Machine-learning estimates (not simulated directly).

RhBiS in P2₁3, no. 198, substitutional nitrogen impurity at the sulfur site (NS) / ML-HSE06 (remark: further charges may be stable) / acceptor level (0/−) below E_c 0.44 eV
Rb₃B₇O₁₂ in P1̄, no. 2 / ML-HSE06 / estimated SOC-corrected band gap 6.60 eV
Y₂SiO₄S in Pbcm, no. 57 / ML-r²SCAN shifted to the HSE06 gap / photovoltaic efficiency limit of a 0.5 μm film from direct optical transitions 0.0 %
B2 CdPr / ML-r2SCAN / optical reflectivity R at 633 nm 54.6 %